Machine-learning estimates for real and hypothetical materials (not simulated directly)

| Formula | Symmetry | Case | Functional | Remark | Result |
|---|---|---|---|---|---|
| Nb₃Ir/aluminum antimonide (001) metal-semiconductor junction | - | - | ML-r2SCAN with HSE06 band edges | this method failed a lab check | electron barrier height 1.04 eV |
| melt-quenched amorphous S-As-Ge-Sb (24 at.% As, 23 at.% Ge and 21 at.% Sb, balance S) | - | - | ML-r2SCAN+D3 | a learned potential made the glass | formation energy per atom -0.04 eV atom⁻¹ |
| Zn₀.₃₇₅Cd₀.₆₂₅S₀.₅₆₂₅Se₀.₄₃₇₅/InGaP (In content 50%) grown on Ge(110) | - | - | ML-HSE06 + spin-orbit coupling | this method failed a lab check | CBO (second layer relative to the first layer) 0.50 eV |
| melt-quenched amorphous Si₁₉.₅La₁₆.₆Al₅.₄O₃₂.₂N₂₆.₄ | - | - | ML-r2SCAN+rVV10 | a learned potential made the glass | formation energy per atom -2.47 eV atom⁻¹ |
| SiGe (Ge content 93.75%)/Si₀.₂₅Ge₀.₆₈₇₅Sn₀.₀₆₂₅ grown on Si₀.₃₇₅Ge₀.₆₂₅(001) | - | - | ML-HSE06 + spin-orbit coupling | this method failed a lab check | VBO (first layer relative to the second layer) 0.05 eV |
| Hf9Rh4Au2 | P1 | Hf migration by the interstitial mechanism, path: the easiest | ML-r2SCAN on a learned potential's paths | - | migration energy 0.80 eV |
| CaP2O6 | Cc | - | ML-r2SCAN meta-GGA | - | valence-band hole effective mass 9.0 m_e |
| MoZr₃N₆ (110) surface | Cmc2₁ | from the bulk band edges | ML-HSE06 hybrid DFT | - | ionization energy 5.88 eV |
| Al₂PrN₃ (001) surface | Cmc2₁ | from the bulk band edges | ML-HSE06 hybrid DFT | 4f levels left out | ionization energy 4.98 eV |
| Ru₂Zn₃Er₄Sr₆O₂₀ | P1 | - | ML-r2SCAN meta-GGA | - | valence-band hole effective mass 6.0 m_e |
| amorphous Si62Al36Y2 oxide | - | - | an ML model of a learned potential | - | specific mass 2.42 g/cc |
| Cs2ThMo3O12 | C2/c | - | ML-r2SCANh | - | static relative permittivity 9.6 |
| Th₃As₄ | I4̄3d | - | ML-r2SCAN meta-GGA | without LO-TO splitting | top zone-centre optical mode 186 cm^-1 |
| rhombohedral sodium nitrate (101̄1) grown on orthorhombic platinum dioxide (010) | - | - | ML-r2SCAN+rVV10 with HSE06 band edges | - | VBO (film relative to the substrate) -1.51 eV |
| yttrium monosulfide/InAlAs₂(110) metal-semiconductor junction | - | - | ML-r2SCAN meta-GGA | - | interface energy E_int 0.28 J/m2 |
| MgSe₂O₆F₂ | P3̄ | - | ML-r2SCAN+rVV10 | - | valence-band hole effective mass 7.4 m_e |
| orthorhombic perovskite barium titanate (100) grown on orthorhombic MgTe₂O₅(001) | - | - | ML-r2SCAN+rVV10 with HSE06 band edges | - | VBO (film relative to the substrate) -1.50 eV |
| ZnNi₉Cr₂ | P4/mmm | - | ML-r2SCAN meta-GGA | - | estimated band gap E_g 0.00 eV |
| Ta17.6Si9.4Hf3.3O69.6 glass | - | - | ML-r2SCAN with HSE06's shift | a learned potential made the glass; this method failed a lab check | estimated Tauc optical gap 4.94 eV |
| V₂Gd₂GeO₇ | R3̄m | - | ML-r2SCAN meta-GGA | - | B_0 175 GPa |
| 3C-Ag(100)/α-Bi₂Ti₄O₁₁(100) interface | - | - | ML-r2SCAN+rVV10 with HSE06 band edges | this method failed a lab check | electron barrier height 0.49 eV |
| melt-quenched amorphous zirconium aluminum germanium tantalum oxide (Zr₀.₃₆Al₀.₂₂Ge₀.₂₁Ta₀.₂₁O₁.₉₉₅) | - | - | ML-HSE06 hybrid DFT | a learned potential made the glass | estimated band gap (tail states included) 4.88 eV |
| CsHf2I9 | P2/c | - | ML-HSE06 hybrid DFT | - | optical dielectric constant 4.26 |
| BeHg₃Se₄ (102) surface | I4̄2m | - | ML-r2SCAN meta-GGA | - | ionization energy 5.67 eV |
| Sc4WB4Mg3 | P-3m1 | - | ML-r2SCAN meta-GGA | - | B_0 86 GPa |
| R-3c Al2O3(0001) on Pbcn BiVO4(010) | - | - | ML-r2SCAN+rVV10 with HSE06 band edges | - | VBO (film relative to the substrate) 0.36 eV |
| Bi₂TbLi₃ | P3̄m1 | - | ML-r2SCAN meta-GGA | 4f levels left out | estimated band gap E_g 0.00 eV |
| InAlSb (In content 37.5%)/Al₀.₆₂₅Ga₀.₃₇₅As₀.₃₁₂₅Sb₀.₆₈₇₅ grown on InAs(001) | - | - | ML-HSE06 + spin-orbit coupling | this method failed a lab check | VBO (first layer relative to the second layer) 0.24 eV |
| LaSi₈As₃ | P2₁/m | - | ML-r2SCAN meta-GGA | - | B_0 74 GPa |
| HgMgS₂ | C222 | - | ML-r2SCAN+rVV10 | - | r2SCAN-BTE orientationally averaged lattice thermal conductivity at room temperature in the isotopically pure limit 1.36 W/mK |
| Zn₆RhMn | P6̄m2 | - | ML-r2SCAN meta-GGA | - | shear modulus of elasticity 42.8 GPa |
| C₃₂H₂₂Sb₂N₄O₂ | P1̄ | - | ML-r2SCAN+rVV10 | - | effective mass of electrons 5.1 m_e |